Estimates, from a fitted model

# ML-estimated formation enthalpy [eV/atom]; ML-estimated thermal conductivity [W/(m K)]; ML-estimated elastic modulus [gigapascals]
As3 Er5 -1.33, 4.58, 110
TbBiO3 -2.53, 1.43, 110
Bi1 Cl4 Rb1 -1.46, 0.451, 19
Al2 F6 Hf1 O4 Ti1 -3.68, 2.80, 170
LiVCu2O5 -1.73, 2.20, 100
Ca4NiGe6 -0.60, 13.1, 90
In3 O1 Zn1 [No. 221] -0.39, 17.8, 43
Hf1 Mn1 O3 -3.11, 3.96, 190
I1 O1 Sm1 [No. 129] -2.99, 2.78, 55
Al11 Ga3 O22 Sr1 -3.24, 5.00, 280
As1 Ca1 Li1 -1.16, 4.21, 90
K3 O20 -0.33, 1.29, 18
HfFe -0.29, 57, 240
S4 Sc1 Ta1 -1.51, 3.66, 63
LaAl0.67Ni4.33 -0.38, 23.4, 150
Cr0.05Mn2.95N1.95 -0.42, 15.2, 220
InCl3 -1.40, 1.69, 20
NdNi3Rh -0.37, 17.8, 140
Al5 Pb3 0.07, 14.1, 52
YP4 -0.74, 4.77, 100
As2 O8 Sr1 Ti1 -2.30, 2.51, 100
Mn3Mo -0.04, 10.4, 210
Cl4 Rb1 Y1 -2.53, 1.11, 22
Co2 Ga1 Sn1 -0.20, 24.6, 170
As2 Ca1 F12 -2.64, 1.61, 23
GaIn -0.03, 67, 30
F22 Mg5 Zr3 -3.95, 4.17, 110
Tl2ZnBr4 -0.99, 0.400, 18
S3 Tl2 [No. 206] -0.23, 0.74, 25
W0.8Mo0.2N0.94 -0.32, 25.3, 430
Ba2 O5 Te1 -2.41, 1.73, 110
Ce2 O11 Se4 [No. 15] -1.91, 1.74, 55